Machine-learning estimates, not calculations

Compound & Symmetry & Case & Method & Remark & Result \\
\hline
MgO & Fm-3m & Se migration by the interstitial mechanism, rock-salt, charge 0 & ML-predicted HSE06 & - & migration barrier 1.14 eV \\
monoclinic ZrO$_2$ & - & complex formed by the vanadium interstitial and a La substitutional on Zr & ML-predicted HSE06 & shallow levels aren't counted & (3+/2+) CTL above the VBM 0.26 eV \\
monoclinic HfO$_2$ & - & O-vacancy-assisted migration of O-site P, charge state +1 & estimated HSE06 & - & migration barrier 2.61 eV \\
ordered Hf$_{0.5}$Zr$_{0.5}$O$_2$ & Pc & Sc–Fe complex (ScHf–FeHf), ordered alloy structure & estimated HSE06 & - & association energy ((Fe$_{Hf}$-Sc$_{Hf}$) (q = -3) from Fe$_{Hf}$ (q = -2) + Sc$_{Hf}$ (q = -1), energy cost of separating the pair) -0.23 eV \\
orthorhombic YF$_3$ & - & Ta$_{i}$ migration, charge state +5 & estimated r2SCAN & - & migration barrier 2.61 eV \\
tetragonal SrTiO$_3$ & - & Cu–Mg complex (Cu$_{i}$–Mg$_{Ti}$) & surrogate HSE06 & shallow levels aren't counted & acceptor ionization energy (0/−) 1.8 eV \\
GaN & - & Cu–Y complex (Cu$_{i}$–Y$_{Ga}$) & ML-HSE06 & - & association energy ((Y$_{Ga}$-Cu$_{i}$) (q = +1) from Y$_{Ga}$ (q = 0) + Cu$_{i}$ (q = +1), energy cost of separating the pair) 0.28 eV \\
Si & - & Zn–Sb complex (ZnSi–SbSi) & surrogate HSE06 & shallow levels aren't counted & acceptor ionization energy (0/−) 0.29 eV \\